Machine-learning estimates, not calculations

When a KMgF3 (100) (Pm-3m)/SnO (001) (P4/nmm) stack is calculated with surrogate r2SCAN+rVV10, the ideal work of separation is 0.3 J/m^2.
We ran surrogate r2SCAN+rVV10 on a CdSnP2 (110) (I-42d)/KLuS2 (10-14) (R-3m) stack and found that its ideal work of separation is 0.58 J/m^2.
When a Ge (100) (Fd-3m)/FeP2 (101) (Pnnm) stack is calculated with surrogate r2SCAN+rVV10, the ideal work of separation is 2.17 J/m^2.
We ran surrogate r2SCAN+rVV10 on P63/mmc Mg(10-11) on Pmmn Ag3Sn(001) and found that its ideal work of separation is 1.64 J/m^2.
When Ga (010)/rutile-type SnO2 (100) is calculated with surrogate r2SCAN+rVV10 (remark: this method failed a lab check: a work of adhesion's change between two substrates), the ideal work of separation is 1.69 J/m^2.
We ran surrogate r2SCAN+rVV10 on C2/m Ti8Se3(001) on P63/mmc Hf(10-10) and found that its ideal work of separation is 3.25 J/m^2.
We ran surrogate r2SCAN+rVV10 on Pm-3m NdHg(100) on Pa-3 PtAs2(100) (remark: this method failed a lab check: work of separation) and found that its ideal work of separation is 2.86 J/m^2.
When a ThTe (111) (Pm-3m)/In (001) (I4/mmm) stack is calculated with surrogate r2SCAN+rVV10, the ideal work of separation is 1.86 J/m^2.